Surrogate-model predictions

TiB2(0001) deposited on Cs2TeBr6(111) / ML-estimated r2SCAN+rVV10 (remark: this method failed a lab check: work of separation) / interface separation energy 2.1 J/m2
ScNi2(110) deposited on BaSiF6(10-10) / ML-estimated r2SCAN+rVV10 (remark: this method failed a lab check: work of separation) / interface separation energy 0.8 J/m2
Co2Si(100) deposited on Ni3C(11-23) / ML-estimated r2SCAN+rVV10 / interface separation energy 4.3 J/m2
Ti2AlC(0001) deposited on ScPd3(100) / ML-estimated r2SCAN+rVV10 / interface separation energy 4.6 J/m2
ThNi2(0001) deposited on HoMg(110) / ML-estimated r2SCAN+rVV10 / interface separation energy 3.2 J/m2
Ti2AlN(0001) deposited on Bi2Te3(0001) / ML-estimated r2SCAN+rVV10 (remark: this method failed a lab check: work of separation) / interface separation energy 2.5 J/m2
SrZn2P2(10-11) deposited on tetragonal PbTiO3(100) / ML-estimated r2SCAN+rVV10 / interface separation energy 1.2 J/m2
Ta5B6(010) deposited on LaZn5(11-21) / ML-estimated r2SCAN+rVV10 / interface separation energy 3.5 J/m2
interface between Pd(001) and α-cristobalite-type SiO2(101) / ML-estimated r2SCAN+rVV10 (remark: this method failed a lab check: a work of adhesion's change between two substrates) / work of interfacial separation per unit area 0.4 J/m2
LaSn3(100) deposited on AgInTe2(001) / ML-estimated r2SCAN+rVV10 (remark: this method failed a lab check: work of separation) / interface separation energy 1.2 J/m2
NiSi2(111) deposited on Si(100) / ML-estimated r2SCAN+rVV10 (remark: this method failed a lab check: work of separation) / interface separation energy 1.9 J/m2
Nb(110) deposited on Ag2BaS2(0001) / ML-estimated r2SCAN+rVV10 (remark: this method failed a lab check: work of separation) / interface separation energy 1.9 J/m2
Pna21 CdP2(100) on R-3m RbSmO2(10-14) / ML-estimated r2SCAN+rVV10 / interface separation energy 0.7 J/m2
I4/mcm Hf2Si(001) on Fd-3m YRh2(111) / ML-estimated r2SCAN+rVV10 / interface separation energy 4 J/m2
P4/mmm NbIr(100) on Pm-3n V3Sb(111) / ML-estimated r2SCAN+rVV10 / interface separation energy 5 J/m2
Cr5B3(112) deposited on Sr3As4(010) / ML-estimated r2SCAN+rVV10 (remark: this method failed a lab check: work of separation) / interface separation energy 2.4 J/m2